Surrogate-model predictions

At the ML-r2SCAN+rVV10 level, a film of cubic CdTe(110) on monoclinic Gd3BiO3(100) shows a work of separation of 0.49 J m-2.
At the ML-r2SCAN+rVV10 level, Pm-3m ErMg(100) on I4/mcm Nb5Si3(110) shows a work of separation of 3.14 J m-2.
At the ML-r2SCAN+rVV10 level, N-terminated MoN(11−20) covered by Li(110) (remark: this method has passed no lab check, and failed one on pairs that react) shows a work of separation of 2.29 J m-2.
According to ML-r2SCAN+rVV10, B-terminated HfB2(0001) covered by Ba(110) (remark: this method has passed no lab check, and failed one on pairs that react) has a work of separation of 3.14 J m-2.
At the ML-r2SCAN+rVV10 level, Sr-terminated SrSnO3(010) covered by Ag(111) (remark: this method failed a lab check: a work of adhesion's change between two substrates) shows a work of separation of 0.68 J m-2.
At the ML-r2SCAN+rVV10 level, a film of α-Ti3AlC2(0001) on bcc Ta(111) shows a work of separation of 3.93 J m-2.
According to ML-r2SCAN+rVV10, Pnma PdSi(011) on Ccce AuSn4(001) has a work of separation of 1.66 J m-2.
At the ML-r2SCAN+rVV10 level, Pm-3m YPd3(111) on Cmcm ScSi(001) shows a work of separation of 2.81 J m-2.
According to ML-r2SCAN+rVV10, Pmmn TaNi3(001) on Fm-3m Cu(100) has a work of separation of 3.91 J m-2.
At the ML-r2SCAN+rVV10 level, a film of orthorhombic Ru5Si3(010) on cubic SrTiO3(100) (remark: this method failed a lab check: work of separation) shows a work of separation of 1.78 J m-2.
According to ML-r2SCAN+rVV10, MoB(110) covered by CuAu(101) (remark: this method has passed no lab check, and failed one on pairs that react) has a work of separation of 2.81 J m-2.
According to ML-r2SCAN+rVV10, Ni2B(101) covered by W(110) (remark: this method has passed no lab check, and failed one on pairs that react) has a work of separation of 5.09 J m-2.